Formula	Symmetry	Method	Result
silver zinc fluoride (Ag2ZnF8)	P2_1/c, #14	ML-r²SCAN	me* 2.13 m0
LaVCl6	C2/m	ML-HSE06	estimated band gap 2.87 eV